Output of a DFT surrogate for real and hypothetical materials.

ML-r²SCAN run on EuKPS4 in I41/acd, for T = 300 K finished: isotopically pure lattice thermal conductivity = 0.6 W/(m K)
ML-r²SCAN+rVV10 run on In6Cs2Ge3Te14 in P-3m1 finished: mean lattice thermal conductivity with one isotope of each element at 300 K by the Boltzmann equation in r2SCAN = 0.4 W/(m K)
ML-r²SCAN run on Bi3Y5O12 in Im-3m, for T = 300 K finished: isotopically pure lattice thermal conductivity = 2.0 W/(m K)
ML-r²SCAN run on Mg5Si6PtO19 in P4122, for T = 300 K finished: isotopically pure lattice thermal conductivity = 12 W/(m K)
ML-r²SCAN+rVV10 run on BiI3 in R-3, for T = 300 K finished: isotopically pure lattice thermal conductivity = 0.5 W/(m K)
ML-r²SCAN+rVV10 run on ZnBeO2 in I-42d, for T = 300 K finished: isotopically pure lattice thermal conductivity = 30 W/(m K)
ML-r²SCAN+rVV10 run on AgZnInTe3 in Cc, at 300 K finished: isotopically pure lattice thermal conductivity = 2.2 W/(m K)
ML-r²SCAN run on ZnTmSbO in P4/nmm finished: mean lattice thermal conductivity with one isotope of each element at 300 K by the Boltzmann equation in r2SCAN = 2.5 W/(m K)
ML-r²SCAN run on ordered Ba0.25Sr0.25Ca0.5F2 in I-4, for T = 300 K finished: isotopically pure lattice thermal conductivity = 2.0 W/(m K)
ML-r²SCAN+rVV10 run on Hf2Rb2S5 in C2/c, for T = 300 K finished: isotopically pure lattice thermal conductivity = 1.3 W/(m K)
ML-r²SCAN run on HgCu3Ca2Ra2O8 in P4/mmm, for T = 300 K finished: isotopically pure lattice thermal conductivity = 3 W/(m K)
ML-r²SCAN run on Ca5Tl2SeBr2Cl8 in P-1, temperature: 300 finished: mean lattice thermal conductivity with one isotope of each element at 300 K by the Boltzmann equation in r2SCAN = 0.6 W/(m K)
ML-r²SCAN run on Li2MnO2 in Immm, at 300 K finished: isotopically pure lattice thermal conductivity = 12 W/(m K)
ML-r²SCAN+U run on LiCaAlF6 in P-31c, at 300 K finished: isotopically pure lattice thermal conductivity = 5 W/(m K)
ML-r²SCAN run on MnCaSrGeO6 in P21, temperature: 300 finished: mean lattice thermal conductivity with one isotope of each element at 300 K by the Boltzmann equation in r2SCAN = 5 W/(m K)
ML-r²SCAN+U run on PbMnO4 in P2, for T = 300 K finished: isotopically pure lattice thermal conductivity = 9 W/(m K)
ML-r²SCAN+rVV10 run on Ge3TeSe2 in Cm, temperature: 300 finished: mean lattice thermal conductivity with one isotope of each element at 300 K by the Boltzmann equation in r2SCAN = 2.4 W/(m K)
ML-r²SCAN+rVV10 run on LiScGeS3 in P21/m finished: mean lattice thermal conductivity with one isotope of each element at 300 K by the Boltzmann equation in r2SCAN = 2.4 W/(m K)
ML-r²SCAN run on BePr2Li4SiO8 in P-42m, for T = 300 K finished: isotopically pure lattice thermal conductivity = 4 W/(m K)
ML-r²SCAN run on B15AsSe16 in Cm, for T = 300 K finished: isotopically pure lattice thermal conductivity = 36 W/(m K)
ML-r²SCAN run on LaTeF in P4/nmm, for T = 300 K finished: isotopically pure lattice thermal conductivity = 4 W/(m K)
ML-r²SCAN run on AlRb3O3 in C2/m finished: mean lattice thermal conductivity with one isotope of each element at 300 K by the Boltzmann equation in r2SCAN = 1.1 W/(m K)
ML-r²SCAN run on Ca4GeN4 in P21/c, at 300 K finished: isotopically pure lattice thermal conductivity = 4 W/(m K)
ML-r²SCAN run on PtMgCa3SeO5 in Pm, for T = 300 K finished: isotopically pure lattice thermal conductivity = 5 W/(m K)
ML-r²SCAN+rVV10 run on ZrSnTeSe3 in Cmc21, at 300 K finished: isotopically pure lattice thermal conductivity = 3 W/(m K)
ML-r²SCAN run on antifluorite Na2O, temperature: 300 finished: mean lattice thermal conductivity with one isotope of each element at 300 K by the Boltzmann equation in r2SCAN = 10 W/(m K)
ML-r²SCAN+rVV10 run on Ra3GeO in Pnma, at 300 K finished: isotopically pure lattice thermal conductivity = 0.9 W/(m K)
ML-r²SCAN run on MgSb in Pbca, for T = 300 K finished: isotopically pure lattice thermal conductivity = 3.0 W/(m K)
ML-r²SCAN run on InAgO2 in R-3m, for T = 300 K finished: isotopically pure lattice thermal conductivity = 22 W/(m K)
ML-r²SCAN run on Ho6WO12 in R-3 finished: mean lattice thermal conductivity with one isotope of each element at 300 K by the Boltzmann equation in r2SCAN = 4 W/(m K)
ML-r²SCAN run on RbPdP2S8 in P1, for T = 300 K finished: isotopically pure lattice thermal conductivity = 0.6 W/(m K)
ML-r²SCAN run on Al2Fe3Si3 in P-1 finished: mean lattice thermal conductivity with one isotope of each element at 300 K by the Boltzmann equation in r2SCAN = 12 W/(m K)